Estimated by a model fitted to DFT

formula; functional; remark; work of separation [J/m²]
Pm-3m SrHg(100) on P63/mmc WS2(0001); ML-estimated r2SCAN+rVV10; this method failed a lab check: work of separation; 1.26
SiTe2(0001)/PbTi3O7(001) interface; ML-estimated r2SCAN+rVV10; this method failed a lab check: work of separation; 0.43
Mo3Te4(01-12)/Sc2Te3(001) interface; ML-estimated r2SCAN+rVV10; this method failed a lab check: work of separation; 0.46
HfC(100)/YMg(100) interface; ML-estimated r2SCAN+rVV10; -; 2.17
IrGe(001)/ScSe(100) interface; ML-estimated r2SCAN+rVV10; -; 1.95
P4132 Nb3Al2C(100) on P4/mmm MnGa(001); ML-estimated r2SCAN+rVV10; -; 3.8
TiSb2(101)/YPt3(110) interface; ML-estimated r2SCAN+rVV10; -; 3.3
Cu2HgSiTe4(103)/LiI(110) interface; ML-estimated r2SCAN+rVV10; -; 0.27
P42/mnm MoO2(101) on P63/mmc Re(0001); ML-estimated r2SCAN+rVV10; -; 3.04
Bi(01-12)/TiAl(001) interface; ML-estimated r2SCAN+rVV10; -; 2.96
Pt2B(10-10)/Ba5Nb4O15(0001) interface; ML-estimated r2SCAN+rVV10; this method failed a lab check: work of separation; 1.16
PdCoO2(01-15)/Hf3Al3C5(0001) interface; ML-estimated r2SCAN+rVV10; -; 3.69